Surrogate-model predictions

| compound | symmetry | system | functional | remark | transition level above valence band (+3/+2) [eV] |
|---|---|---|---|---|---|
| InGaZnO4 | P2/m | nearest-neighbour pair of a single W atom replacing In and P occupying one In site, an ordered alloy | surrogate HSE06 | shallow levels aren't counted | 2.47 |